A fitted model's guesses for real and hypothetical materials.

* Ba₂SbO₃F [Cm, No. 8]: ML-r²SCAN normal-incidence reflectance below the band gap 0.094